These calculated values have been blurred a little, so none is exact

zinc-blende GaP, Zr on interstitial sites carrying total charge 0, unpaired electrons: 2 by approximate r2SCAN -> rate-limiting migration barrier (in all three dimensions) 1.21 eV
Al2O3 (space group C2/m), +1 state of interstitially diffusing Ru, θ-phase, unpaired electrons: 1 by approximate r2SCAN -> kinetic barrier to long-range diffusion (along [0 1 0]) 0.4 eV
Rh, Rh-site Ru with an adjacent Rh vacancy, fcc by approximate r2SCAN -> migration enthalpy (in all three dimensions) 2.31 eV
WS2, +1 state of the Mo interstitial, bulk 2H, unpaired electrons: 5 by approximate r2SCAN (remark: r2SCAN's barrier changed by -0.10 eV from the smaller supercell to the larger, so it may not be converged in the cell's size) -> migration barrier (within the (0 0 1) plane) 1.14 eV
SiC (space group P63mc), Au(i)^+1, 4H by approximate HSE06 -> activation energy for migration (within the (0 0 1) plane) 0.65 eV
CdTe, O_int carrying total charge -2, zinc-blende by approximate r2SCAN (remark: The lowest form's or the saddle's largest moves, in the smaller cell and then in HSE06, add up to over 0.8 Å, so HSE06's value is less sure) -> migration energy (in all three dimensions) 1.38 eV
SnO2 (space group P42/mnm), +5 state of the P interstitial, rutile by approximate HSE06 (remark: r2SCAN's barrier changed by +0.60 eV from the smaller supercell to the larger, so it may not be converged in the cell's size) -> migration barrier (along [0 0 1]) 1.19 eV
TiO2, interstitial In atoms [+3], rutile by approximate r2SCAN (remark: In r2SCAN a form with the displaced host atom further from the guest, or the host further rearranged, lies up to 0.5 eV below the lowest compact form) -> activation energy for migration (in all three dimensions) 0.91 eV
InGaZnO4 (space group P2/m), mobile interstitial Ge [+2], ordered crystalline by approximate r2SCAN -> kinetic barrier to long-range diffusion (along [0 1 0]) 1.16 eV
GeO2 (space group P3121), vanadium migration by the interstitial mechanism, α-quartz, charge +2, unpaired electrons: 3 by approximate DFT (r2SCAN) -> ΔE_m ([0 0 1] direction) 0.43 eV
SnO, Mg_int, q = +2, tetragonal by approximate r2SCAN (remark: r2SCAN's barrier changed by +0.50 eV from the smaller supercell to the larger, so it may not be converged in the cell's size) -> rate-limiting migration barrier (in all three dimensions) 1.35 eV
zinc-blende AlAs, Si_Al with a neighbouring V_Al [-2] by approximate r2SCAN -> migration barrier (in all three dimensions) 2.01 eV
Ge, Sb_Ge–V_Ge complex, q = -2, diamond-cubic, unpaired electrons: 1 by approximate r2SCAN (remark: At the lowest form or the saddle a carrier is only weakly bound, and spreads over much of the supercell; The program warned of excitonic_instability at the lowest form or on the highest hop, so an electronic state may not be the lowest) -> diffusion barrier (in all three dimensions) 0.74 eV
CaF2 (space group Fm-3m), B interstitial carrying total charge +3, fluorite-type by approximate r2SCAN (remark: 1 of the search's elastic bands or relaxations gave no result, which could hide a lower path) -> hopping barrier for long-range diffusion (in all three dimensions) 1.22 eV
ZnO (space group P63mc), Cu_i^+1, wurtzite by approximate r2SCAN -> energy barrier for diffusion (excluding formation) (within the (0 0 1) plane) 0.17 eV
zinc-blende ZnSe, mobile interstitial Mn with charge +1, unpaired electrons: 4 by approximate r2SCAN -> rate-limiting migration barrier (in all three dimensions) 0.21 eV
BeO (space group P63mc), interstitial Ag diffusion, wurtzite, charge +1 by approximate HSE06 (remark: In r2SCAN a form with the displaced host atom further from the guest, or the host further rearranged, lies up to 0.2 eV below the lowest compact form) -> migration enthalpy (within the (0 0 1) plane) 0.67 eV
GaSb (space group F-43m), -4 state of the Ca_Ga-V_Ga pair, zinc-blende by approximate HSE06 (remark: The guest and the vacancy have formal charges of one sign, so they may repel, and be kept together only by the definition) -> hopping barrier for long-range diffusion (in all three dimensions) 1.95 eV
Y2O3 (space group Ia-3), interstitial gold diffusion, bixbyite, charge -1 by approximate r2SCAN -> migration energy (in all three dimensions) 1.48 eV
ZnS (space group F-43m), -1 state of Cl atom at an interstitial site, zinc-blende by approximate r2SCAN -> activation energy for migration (in all three dimensions) 0.76 eV
wurtzite AlN, interstitial Au atom in the +1 charge state by approximate r2SCAN -> hopping barrier for long-range diffusion (within the (0 0 1) plane) 1.32 eV
ZnTe (space group F-43m), Be migration by the interstitial mechanism, zinc-blende, charge +2 by approximate HSE06 -> migration energy (in all three dimensions) 0.8 eV
SrTiO3 (space group I4/mcm), Mn migration by the interstitial mechanism, tetragonal, charge +3, unpaired electrons: 4 by approximate HSE06 -> diffusion barrier (in all three dimensions) 0.92 eV
YOF, La(i) [+3], rhombohedral by approximate r2SCAN (remark: In r2SCAN the search met a form with two or more host atoms on other elements' sites, 3.7 eV under the path's top) -> activation energy for migration (within the (0 0 1) plane) 3.8 eV